Surrogate-model predictions

[surrogate r2SCAN+rVV10] cubic TmAu(100)/cubic ZrIr₃(100): interface separation energy = 4.49 J/m²